Machine-learning estimates for known or invented materials (not first-principles results):

Q: What does ML-HSE06 with spin–orbit coupling give for the interface of Ga0.25In0.75As with AlSb0.75As0.25 grown on InP(001) (remark: this method failed a lab check)?
A: The valence band offset (In0.75Ga0.25As relative to AlAs0.25Sb0.75) is -0.19 eV.

Task: estimate the ML-HSE06 with spin–orbit coupling result for the interface of AlAs with In0.6875Al0.3125As0.875Sb0.125 grown on GaAs(001) (remark: this method failed a lab check).
Answer: valence band offset (AlAs relative to In0.6875Al0.3125As0.875Sb0.125) -0.86 eV

Task: estimate the ML-HSE06 with spin–orbit coupling result for the interface of AlSb with MgSe grown on Al0.9375Ga0.0625Sb(001) (remark: this method failed a lab check).
Answer: valence band offset (AlSb relative to MgSe) 2.03 eV

Q: What does ML-HSE06 with spin–orbit coupling give for AlAs0.1875Sb0.8125/Al0.875Ga0.125Sb on GaSb(001) (remark: this method failed a lab check)?
A: The valence band offset (AlAs0.1875Sb0.8125 relative to Al0.875Ga0.125Sb) is -0.15 eV.

Q: What does ML-HSE06 with spin–orbit coupling give for the interface of GaSb0.375As0.625 with Ga0.3125In0.6875P grown on GaAs(001) (remark: this method failed a lab check)?
A: The valence band offset (GaAs0.625Sb0.375 relative to In0.6875Ga0.3125P) is 0.93 eV.

Q: What does ML-HSE06 with spin–orbit coupling give for the interface of In0.625Al0.25Ga0.125As with In0.125Al0.875As0.125Sb0.875 grown on InP(001) (remark: this method failed a lab check)?
A: The valence band offset (In0.625Al0.25Ga0.125As relative to In0.125Al0.875As0.125Sb0.875) is -0.58 eV.

Task: estimate the ML-HSE06 with spin–orbit coupling result for the interface of GaSb0.9375As0.0625 with AlP grown on GaAs(001) (remark: this method failed a lab check).
Answer: valence band offset (GaAs0.0625Sb0.9375 relative to AlP) 1.96 eV

Task: estimate the ML-HSE06 with spin–orbit coupling result for the interface of Ga0.9375In0.0625As with InP grown on InP(110) (remark: this method failed a lab check).
Answer: valence band offset (In0.0625Ga0.9375As relative to InP) 0.56 eV

Q: What does ML-HSE06 with spin–orbit coupling give for the interface of Hg0.0625Cd0.9375S0.25Se0.75 with MgSe0.5625S0.4375 grown on GaAs(110) (remark: this method failed a lab check)?
A: The valence band offset (Hg0.0625Cd0.9375S0.25Se0.75 relative to MgS0.4375Se0.5625) is 1.12 eV.

Q: What does ML-HSE06 with spin–orbit coupling give for the interface of AlSb0.875As0.125 with AlN grown on In0.36Ga0.64As(110) (remark: this method failed a lab check)?
A: The valence band offset (AlAs0.125Sb0.875 relative to AlN) is 2.11 eV.

Task: estimate the ML-HSE06 with spin–orbit coupling result for GaAs0.375Sb0.625/GaSb on InP(001) (remark: this method failed a lab check).
Answer: valence band offset (GaAs0.375Sb0.625 relative to GaSb) -0.33 eV

Q: What does ML-HSE06 with spin–orbit coupling give for the interface of Ga0.8125Al0.1875As with Ga0.9375Al0.0625As grown on Ge(110) (remark: this method failed a lab check)?
A: The valence band offset (Al0.1875Ga0.8125As relative to Al0.0625Ga0.9375As) is -0.07 eV.